crystal; symmetry; method; elastic stiffness constant C33 [GPa]
Sr2Au3Ge; Pmm2; ML-DFT (r2SCAN); 94
CrGa3Si6Sn2; P4/mmm; ML-DFT (r2SCAN); 124
Mo8Mg3Ba9N24; C2; ML-DFT (r2SCAN); 129
NbTa2; P-3m1; ML-DFT (r2SCAN); 271
NbW3Mo6; P21/m; ML-DFT (r2SCAN); 454
Ni2Na3F7; I4/mmm; ML-r²SCAN+U; 145
Ni2Ru3TiS6O24; P1; ML-r²SCAN+U; 169
In2La; P6/mmm; ML-DFT (r2SCAN); 66
Hf2KSb; Cmcm; ML-DFT (r2SCAN); 76
Co2Sr3; Cmmm; ML-DFT (r2SCAN); 40
proustite (Ag3AsS3); -; ML-r²SCAN+rVV10; 44
NiFeLuO6; P-31c; ML-r²SCAN+U; 217
Pt2Al5Ti; P-4m2; ML-DFT (r2SCAN); 234
Ag2VIr5; I4/mmm; ML-DFT (r2SCAN); 318
Sn5Se4; P21/c; ML-r²SCAN+rVV10; 46
Cu3GeSi4; P4/mmm; ML-DFT (r2SCAN); 168
Bi3TbSr9O6; P63/mmc; ML-DFT (r2SCAN); 106
Mg3Zr2Mn2Ga12Ni17; P4/mmm; ML-DFT (r2SCAN); 183
GaFe3B4; Pmmm; ML-DFT (r2SCAN); 343
MgC; I4/mmm; ML-r²SCAN+rVV10 and r²SCAN; 233
Ag2SiTe3; C2/m; ML-r²SCAN+rVV10; 53
Al2Ni3Hf; P-3m1; ML-DFT (r2SCAN); 288
C2H8B2F6LiNO; Cmcm; ML-r²SCAN+rVV10; 37
SrAg2GeSn; P4/nmm; ML-DFT (r2SCAN); 94